Estimates from a network trained on simulations (not simulated directly):

Crystal; Method; Remark; Energy of formation per atom [eV atom⁻¹]
amorphous 77SiO2·23SrO; ML-r2SCAN; a learned potential made the glass; -3.02
amorphous Sc49Si38Y7Be6 oxide; ML-r2SCAN; a learned potential made the glass; -3.34